crystal  theory  interface energy [J/m²]
LaIr5 contact to β-Ga2O3(100)  ML-r2SCAN  -0.77
YCu5 contact to AlAs(001)  ML-r2SCAN  0.34
Mo3Si on c-BN(001)  ML-r2SCAN  4.21
Zr2Si on AlGaN2(000-1)  ML-r2SCAN  -0.60
TaC contact to AlSb(001)  ML-r2SCAN  1.60
ReB2 contact to β-Ga2O3(001)  ML-r2SCAN  2.41
Ti2Pd3 contact to AlN(0001)  ML-r2SCAN  1.93
Ag3Sb contact to BeTe(110)  ML-r2SCAN  0.61
VSi2 contact to α-Ga2O3(11-20)  ML-r2SCAN  -0.69
NbCr2 contact to GaSb(001)  ML-r2SCAN  0.80
Gd3Si5 contact to AlGaSb2(110)  ML-r2SCAN  0.21
Mo3P contact to AlSb(001)  ML-r2SCAN  1.13